Surrogate-model predictions

Crystal, Space group, System, Method, Remark, Result
HfO2, Pca21, Mo on Hf's site next to interstitial Ni, ML-predicted HSE06, shallow levels aren't counted, transition level above valence band (+1/0) 3.23 eV
zinc-blende SiGe, "F4̄3m, cubic", "calcium-for-silicon substitution paired with a boron-for-silicon substitution, atomically ordered alloy", ML-HSE06, shallow levels aren't counted, transition level above valence band (-2/-3) 0.97 eV
β-Ga2O3, C2/m, Re on Ga's site next to interstitial K, ML-estimated HSE06, shallow levels aren't counted, transition level above valence band (+3/+2) 2.12 eV
aluminum nitride, -, chromium at an interstitial site paired with a carbon-for-nitrogen substitution, estimated HSE06, shallow levels aren't counted, transition level above valence band (+2/+1) 1.28 eV
c-boron nitride, -, copper at an interstitial site paired with beryllium at an interstitial site, ML-estimated HSE06, shallow levels aren't counted, transition level above valence band (+4/+3) 0.05 eV
HZO, "Pc, monoclinic", "zinc-for-hafnium substitution paired with a nitrogen-for-oxygen substitution, atomically ordered alloy", ML-estimated HSE06, shallow levels aren't counted, transition level above valence band (-1/-3) 2.55 eV
sapphire (aluminum oxide), -, silicon-for-aluminum substitution paired with an arsenic-for-aluminum substitution, estimated HSE06, shallow levels aren't counted, transition level above valence band (+3/+2) 3.27 eV
calcium fluoride, "Fm3̄m, cubic", interstitial fluorine paired with a niobium-for-calcium substitution, surrogate HSE06, shallow levels aren't counted, transition level above valence band (-1/-2) 9.04 eV
anatase (titania), -, sodium at an interstitial site paired with manganese at an interstitial site, ML-predicted HSE06, shallow levels aren't counted, transition level above valence band (+2/+1) 3.18 eV
monoclinic zirconium dioxide, -, nitrogen at an interstitial site paired with a gallium-for-zirconium substitution, ML-estimated HSE06, shallow levels aren't counted, transition level above valence band (+2/+1) 1.56 eV
zinc-blende GaAs, F-43m, Ga on As's site next to Ge on Ga's site, ML-estimated HSE06, shallow levels aren't counted, transition level above valence band (+1/0) 0.11 eV
wurtzite ZnO, P63mc, P on O's site next to interstitial N, ML-HSE06, shallow levels aren't counted, transition level above valence band (+3/+2) 0.61 eV
zinc-blende GaSb, F-43m, Mg on Ga's site next to O on Sb's site, surrogate HSE06, shallow levels aren't counted, transition level above valence band (0/-1) 0.61 eV
IGZO, "P2/m, monoclinic", "beryllium-for-zinc substitution paired with a silver-for-indium substitution, atomically ordered alloy", surrogate HSE06, shallow levels aren't counted, transition level above valence band (+2/+1) 0.04 eV
α-quartz SiO2, P3221, Ag on Si's site next to F on O's site, ML-predicted HSE06, shallow levels aren't counted, transition level above valence band (-1/-2) 3.76 eV
cubic scandia, -, tellurium-for-oxygen substitution paired with a carbon-for-oxygen substitution, ML-estimated HSE06, shallow levels aren't counted, transition level above valence band (+8/+6) 0.49 eV
hexagonal lanthana, "P3̄m1, trigonal", missing oxygen atom paired with a carbon-for-oxygen substitution, estimated HSE06, shallow levels aren't counted, transition level above valence band (+1/0) 3.13 eV
diamond-cubic Ge, Fd-3m, F on Ge's site next to Sn on Ge's site, estimated HSE06, shallow levels aren't counted, transition level above valence band (+2/+1) 0.11 eV
α-quartz germania, "P3₁21, trigonal", tungsten-for-germanium substitution paired with a titanium-for-germanium substitution, ML-predicted HSE06, shallow levels aren't counted, transition level above valence band (+1/0) 3.51 eV
MgO, Fm-3m, F on O's site next to interstitial Be, ML-predicted HSE06, shallow levels aren't counted, transition level above valence band (+3/+1) 4.57 eV
4H-silicon carbide, -, boron-for-carbon substitution paired with an aluminum-for-carbon substitution, ML-HSE06, shallow levels aren't counted, transition level above valence band (+1/0) 0.81 eV
cubic diamond (carbon), -, selenium at a substitutional site paired with phosphorus at a substitutional site, ML-HSE06, shallow levels aren't counted, transition level above valence band (+3/+2) 1.2 eV
zircon-type hafnium orthosilicate, -, tantalum-for-silicon substitution paired with a cadmium-for-hafnium substitution, surrogate HSE06, shallow levels aren't counted, transition level above valence band (0/-1) 0.87 eV
zirconium orthosilicate, "I4₁/amd, tetragonal", interstitial oxygen paired with an arsenic-for-oxygen substitution, estimated HSE06, shallow levels aren't counted, transition level above valence band (0/-1) 3.48 eV